Surrogate-model predictions

β-W (110)/cubic HfO₂ (110) interface; estimated r²SCAN+rVV10 (remark: this method failed a lab check: work of separation); work of separation per unit area: 2.74 J/m^2
ScPd₃ (110)/Zr₃Te (110) interface; estimated r²SCAN+rVV10; work of separation per unit area: 4.56 J/m^2
interface between Os (0001) and ScB₂ (101̄1); estimated r²SCAN+rVV10 (remark: this method has passed no lab check, and failed one on pairs that react); interface separation energy: 4.05 J/m^2
Ti₂O₃ (0001)/Pd₁₃Te₃ (111) interface; estimated r²SCAN+rVV10; work of separation per unit area: 2.51 J/m^2
YAg (110)/As₂Se₃ (010) interface; estimated r²SCAN+rVV10 (remark: this method failed a lab check: work of separation); work of separation per unit area: 2.3 J/m^2
P42/mnm IrO2(100) on P63/mmc Co(10-11); estimated r²SCAN+rVV10; work of separation per unit area: 3.39 J/m^2
Pm-3m BaSnO3(110) on I4/mcm AgAuF4(100); estimated r²SCAN+rVV10; work of separation per unit area: 1.31 J/m^2
interface between Na (110) and NiSi (011); estimated r²SCAN+rVV10 (remark: this method has passed no lab check, and failed one on pairs that react); interface separation energy: 1.61 J/m^2
CuGaSe₂ (101)/ZnGeAs₂ (101) interface; estimated r²SCAN+rVV10; work of separation per unit area: 0.63 J/m^2
Pnma PrScO3(001) on P4mm PbTiO3(100); estimated r²SCAN+rVV10; work of separation per unit area: 1.97 J/m^2
Pt3Sn(111) on NbC(110) (rock salt structure); estimated r²SCAN+rVV10 (remark: this method has passed no lab check, and failed one on pairs that react); interface separation energy: 3.83 J/m^2
P63/mmc Ta4AlC3(0001) on P6/mmm HfB2(10-11); estimated r²SCAN+rVV10; work of separation per unit area: 4.49 J/m^2
Fm-3m Ag(100) on P63/mmc Lu(0001); estimated r²SCAN+rVV10; work of separation per unit area: 2.94 J/m^2
Ru (101̄0)/CaO (100) interface; estimated r²SCAN+rVV10 (remark: this method failed a lab check: work of separation); work of separation per unit area: 1.16 J/m^2
LaS (100)/PtGe (011) interface; estimated r²SCAN+rVV10; work of separation per unit area: 1.75 J/m^2
ZrGe₂ (001)/BaMg₂Bi₂ (101̄1) interface; estimated r²SCAN+rVV10 (remark: this method failed a lab check: work of separation); work of separation per unit area: 0.96 J/m^2
V₃Si (111)/Ta₂GaC (0001) interface; estimated r²SCAN+rVV10; work of separation per unit area: 4.51 J/m^2
Ti₂GaN (0001)/NdHg (110) interface; estimated r²SCAN+rVV10; work of separation per unit area: 2.8 J/m^2
TiAl₃ (001)/tetragonal GeO₂ (100) interface; estimated r²SCAN+rVV10 (remark: this method failed a lab check: work of separation); work of separation per unit area: 3.36 J/m^2
CoSi₂ (110)/ZrW₂ (110) interface; estimated r²SCAN+rVV10; work of separation per unit area: 5.12 J/m^2
TiN (100)/ThSe (100) interface; estimated r²SCAN+rVV10; work of separation per unit area: 1.23 J/m^2
LiZn (111)/BaMg₂P₂ (0001) interface; estimated r²SCAN+rVV10 (remark: this method failed a lab check: work of separation); work of separation per unit area: 1.34 J/m^2
Fe₂B (101)/Ba₃P₁₄ (010) interface; estimated r²SCAN+rVV10 (remark: this method failed a lab check: work of separation); work of separation per unit area: 2.12 J/m^2
HfMo₂ (110)/Ti₂GaC (101̄0) interface; estimated r²SCAN+rVV10; work of separation per unit area: 3.53 J/m^2
LaRh (010)/Hf₅Ge₃ (101̄0) interface; estimated r²SCAN+rVV10; work of separation per unit area: 2.7 J/m^2
CoSn (0001)/Ti₃O (0001) interface; estimated r²SCAN+rVV10; work of separation per unit area: 5.11 J/m^2
NaNO₃ (101̄1)/tetragonal HfO₂ (100) interface; estimated r²SCAN+rVV10; work of separation per unit area: 0.78 J/m^2
Fm-3m Au(100) on P-3m1 Ag2F(01-11); estimated r²SCAN+rVV10; work of separation per unit area: 1.75 J/m^2
P4/mmm TiAl(001) on Pnma P2O5(100); estimated r²SCAN+rVV10 (remark: this method failed a lab check: work of separation); work of separation per unit area: 0.73 J/m^2
PdHg (101)/CuMnAs (001) interface; estimated r²SCAN+rVV10; work of separation per unit area: 2.63 J/m^2
interface between Ba (110) and YAlO₃ (010); estimated r²SCAN+rVV10 (remark: this method failed a lab check: a work of adhesion's change between two substrates); interface separation energy: 2.26 J/m^2
Pd₂B (110)/PtGe₂ (010) interface; estimated r²SCAN+rVV10; work of separation per unit area: 2.02 J/m^2